Machine-learning estimates, not calculations

Formula; Space group; System; Theory; Result
α-Al2O3; -; O replacing an Al atom paired with Sr on the Al site; ML-predicted HSE06; energy released by the reaction O_Al(+1) + Sr_Al(-1) → O_Al–Sr_Al(0) 1.82 eV
alpha-quartz GeO2; -; Mg on Ge's site next to P on Ge's site; estimated HSE06; energy lowering upon pairing, Mg_Ge(-2) + P_Ge(+1) → Mg_Ge–P_Ge(-1) 1.91 eV
rhombohedral YOF; -; interstitial Ti atoms carrying total charge +2; estimated r2SCAN; migration barrier 1.82 eV
α-quartz SiO2; P3221; nearest-neighbour configuration of interstitial Cu and As at a site normally held by Si; surrogate HSE06; binding energy associated with As_Si(0) + Cu_i(+1) → As_Si–Cu_i(+1) 0.97 eV
diamond-cubic Ge; Fd-3m; P_Ge-Co_i complex; ML-estimated HSE06; binding energy of the complex formed via P_Ge(+1) + Co_i(+1) + 2 e⁻ → P_Ge–Co_i(0) -0.11 eV
zinc-blende GaAs; -; antimony substituting for gallium next to a Fe_i interstitial; estimated HSE06; binding energy (attraction positive) for Sb_Ga(+2) + Fe_i(0) + 2 e⁻ → Sb_Ga–Fe_i(0) 0.09 eV
GaP; F-43m; Sn on interstitial sites in charge state 0, zinc-blende; ML-predicted HSE06; kinetic barrier to long-range diffusion 0.91 eV
GaN; P63mc; Cu_Ga–V_Ga pair carrying total charge -5, wurtzite; surrogate HSE06; migration barrier 2.13 eV
SiC; P63mc; Sn substituting C and migrating via a C vacancy carrying total charge +1, 4H; ML-estimated r2SCAN; migration barrier 6.51 eV
diamond; -; extra, interstitial F atom paired with a H interstitial; surrogate HSE06; binding energy (positive if they attract) (Fermi level at the valence band's top) 2.63 eV
ZrO2; P42/nmc; interstitially diffusing Ag with charge 0, tetragonal; ML-estimated HSE06; migration energy 1.35 eV
wurtzite ZnO; -; Al_Zn-Hf_Zn pair; ML-predicted HSE06; energy released by the reaction Al_Zn(+1) + Hf_Zn(+2) → Al_Zn–Hf_Zn(+3) -0.87 eV
ZB InP; -; nearest-neighbour pair of one Se atom in place of a host P atom and As occupying one In site; surrogate HSE06; binding energy associated with As_In(+1) + Se_P(+1) → As_In–Se_P(+2) -0.3 eV
rutile TiO2; -; Mo on the Ti site paired with a Ti vacancy, q = -2; ML-HSE06; migration barrier 2.34 eV
monoclinic HfO2; -; complex formed by a vanadium interstitial defect and a N interstitial defect; estimated DFT-HSE06; binding energy of the complex (N_i^- + vanadium_i^2+ ⇌ (N_i-vanadium_i)^+, > 0 is attractive) 1.5 eV
wurtzite AlN; P63mc; 1NN complex of one Li atom in an interstitial position with Sc substituting for Al; ML-predicted HSE06; association energy for Sc_Al(0) + Li_i(-1) → Sc_Al–Li_i(-1) 0.85 eV